Surrogate-model predictions

When I4/mmm WSi2(101) on P212121 BaGeO3(001) is calculated with ML-predicted r2SCAN+rVV10 (remark: this method failed a lab check: work of separation), the W_sep is 0.79 J/m².
When Fm-3m HfB12(111) on Pm-3m TiTc(111) is calculated with ML-predicted r2SCAN+rVV10, the W_sep is 5.8 J/m².
We ran ML-predicted r2SCAN+rVV10 on bcc V(110)/orthorhombic TiGe2(010) and found that its W_sep is 3.82 J/m².
We ran ML-predicted r2SCAN+rVV10 on cubic PdCu3(110)/tetragonal Pd4Se(100) and found that its W_sep is 3.52 J/m².